According to ML-r2SCAN+rVV10, Si(100) with a tetragonal YSi<sub>2</sub>(001) overlayer (remark: this method failed a lab check) has an ideal work of separation (W<sub>sep</sub>) of 2.13 J m⁻².

At the ML-r2SCAN on a learned potential's paths level, Ca migration by the vacancy mechanism in CaV2O6 in P-1 (charge: 2, path: the easiest) shows a migration barrier of 1.51 eV.

At the ML-r2SCAN level, SrCaPdAg in #216 shows a predicted electronic band gap of 0.00 eV.

According to ML-r2SCAN+rVV10, a K(110)/TiSi<sub>2</sub>(001) (C54 type) stack (remark: this method failed a lab check) has a separation work of 0.82 J m⁻².

According to ML-r2SCAN+rVV10 with HSE06 band edges, a CoAl(110)/antifluorite-structured Li<sub>2</sub>O(110) stack has an electron injection barrier of 3.45 eV.

At the ML-r2SCAN with HSE06 band edges level, the NbB/diamond(111) contact (remark: this method failed a lab check) shows an electron injection barrier of 4.26 eV.

At the ML-r2SCAN level, CuZr<sub>2</sub>O<sub>5</sub> in #19 (T = 300 K) shows an isotopically pure lattice thermal conductivity of 3.6 W/m-K.

According to ML-r2SCAN, Mn17Al2Ir9Ru24Pt6 in P4/mmm has a shear modulus of 139 GPa.

According to ML-r2SCAN+rVV10, amorphous Hf80Ni20 oxynitride with 35% N (remark: a learned potential made the glass) has a formation energy of -2.74 eV per atom.

At the ML-r2SCAN level, the a-SiO<sub>2</sub>/a-HfO<sub>2</sub> interface with Rb–Sc oxide interlayer (cation ratio 75:25) (remark: a learned potential made the glass; this method failed a lab check; the HfO2 is largely crystalline) shows a ΔV<sub>T</sub> of -1.669 V.

At the ML-r2SCAN level, a-SiO<sub>2</sub> covered by Cu<sub>3</sub>Re (remark: a learned potential made the glass) shows an unrelaxed work of adhesion of 0.51 J m⁻².

According to ML-r2SCAN+rVV10, dirubidium disulfide (Rb<sub>2</sub>S<sub>2</sub>) in #71 (remark: without LO-TO splitting) has a highest phonon wavenumber at q = 0 (without LO–TO splitting) of 477 cm-1.

According to ML-r2SCAN, Pr<sub>2</sub>SiO<sub>4</sub>Te in #57 has a valence-band hole effective mass of 0.80 m₀.

At the ML-r2SCAN+rVV10 level, a CuZn(110)/Zr-terminated orthorhombic perovskite-structured CaZrO<sub>3</sub>(010) stack (remark: this method failed a lab check) shows a separation work of 1.04 J m⁻².

At the ML-r2SCAN and HSE06 level, Ac<sub>2</sub>Tm<sub>2</sub>Cu<sub>2</sub>B<sub>10</sub>O<sub>23</sub> in #72 shows a static ε<sub>r</sub> of 8.7.

According to ML-HSE06 with spin–orbit coupling, an In<sub>0.625</sub>Al<sub>0.375</sub>P/In<sub>0.375</sub>Al<sub>0.625</sub>As heterostructure, (001) orientation, at the in-plane lattice constant of InP (remark: this method failed a lab check) has a CBO (In<sub>0.375</sub>Al<sub>0.625</sub>As − In<sub>0.625</sub>Al<sub>0.375</sub>P) of -0.08 eV.

According to ML-r2SCAN with HSE06 band edges, the ScRh<sub>3</sub>/c-BN(001) contact (remark: this method failed a lab check) has an electron injection barrier of 3.47 eV.

At the ML-HSE06 with spin–orbit coupling level, an InAs<sub>0.8125</sub>P<sub>0.1875</sub>/InAs heterostructure, (001) orientation, at the in-plane lattice constant of In<sub>0.28</sub>Ga<sub>0.72</sub>As (remark: this method failed a lab check) shows a VBO (InAs<sub>0.8125</sub>P<sub>0.1875</sub> − InAs) of -0.09 eV.

At the ML-r2SCAN level, LaNi<sub>4</sub>P<sub>3</sub>(111) surface in #123 shows a work function of 3.94 eV.

According to ML-r2SCAN, the (110) surface of PdPtAgSb in F-43m has a surface energy per unit area of 0.76 J m⁻².

At the ML-r2SCAN+U and PBEsol+U level, CoCl<sub>2</sub>·4H<sub>2</sub>O in #14 shows a static ε<sub>r</sub> of 6.07.

At the ML-r2SCAN+rVV10 level, Ta<sub>2</sub>Mo(001) surface in #139 shows a work function of 3.97 eV.

According to ML-r2SCAN+rVV10 with HSE06 band edges, Pm-3m SmRh(100) on I4/mmm La2O2Te(103) (remark: this method failed a lab check; 4f levels left out) has an electron injection barrier of 1.27 eV.

At the ML-r2SCAN level, MgTa<sub>2</sub>N<sub>4</sub>(10-10) surface in #164 shows a VBM depth below vacuum of 5.03 eV.

According to ML-r2SCAN, ScAl2N3 in R-3c (at 300 K) has an isotopically pure lattice thermal conductivity of 38 W/m-K.

According to ML-r2SCAN+rVV10 with HSE06 band edges, a CuZn(110)/monoclinic tungsten trioxide-structured WO<sub>3</sub>(001) stack has an electron injection barrier of 0.22 eV.

At the ML-r2SCAN+rVV10 level, CsMg<sub>3</sub>Hg<sub>3</sub>SbSe<sub>9</sub> in #26 (T = 300 K) shows an isotopically pure lattice thermal conductivity of 0.41 W/m-K.

At the ML-r2SCAN level, Mg<sub>2</sub>HfRu<sub>9</sub> in #123 shows a plasma frequency ω<sub>p</sub> of 4.56 eV.

According to ML-r2SCAN, ThHf<sub>2</sub>O<sub>6</sub> in #14 (remark: without LO-TO splitting) has a highest phonon wavenumber at q = 0 (without LO–TO splitting) of 753 cm-1.

At the ML-r2SCAN with HSE06 band edges level, a Li-for-Zn substitution (Li<sub>Zn</sub>) in ZnBeGe<sub>2</sub>N<sub>4</sub> in #82 (remark: further charges may be stable) shows an ε(−/0) − E<sub>v</sub> of 0.57 eV.

According to ML-r2SCAN with HSE06's shift, amorphous Si<sub>0.58</sub>Al<sub>0.36</sub>Ge<sub>0.06</sub>O<sub>1.82</sub> (remark: a learned potential made the glass; this method failed a lab check) has a predicted E<sub>g</sub> (Tauc) of 5.79 eV.

According to ML-HSE06 with spin–orbit coupling, a Ge/Si<sub>0.125</sub>Ge<sub>0.875</sub> heterostructure, (110) orientation, at the in-plane lattice constant of GaAs (remark: this method failed a lab check) has a VBO (Ge − Si<sub>0.125</sub>Ge<sub>0.875</sub>) of 0.08 eV.